Rough figures, taken from calculations and perturbed at random

According to approximate r2SCAN, Br in interstitial configuration with charge -1 in θ-Al2O3 (remark: In r2SCAN a form with the displaced host atom further from the guest, or the host further rearranged, lies up to 0.5 eV below the lowest compact form) has a long-range migration barrier (along [0 1 0]) of 1.32 eV.
At the approximate HSE06 level, Si on the Al sublattice immediately neighbouring a vacant O site in rhombohedral perovskite LaAlO3 shows a binding energy of the +2 complex of -0.09 eV.
According to approximate HSE06, interstitial P atoms carrying total charge +1 in Cu2O [Pn-3m] (cuprite) (remark: At the highest saddle the closed shell isn't the lowest electronic state) has a migration energy (in all three dimensions) of 1.35 eV.
According to approximate HSE06, Ti at a site normally held by Si immediately neighbouring substitutional Si on the N site in β-Si3N4 has a binding energy (positive if they attract) (Si_N(+2) + Ti_Si(0) + h⁺ → Si_N–Ti_Si(+3)) of 3.4 eV.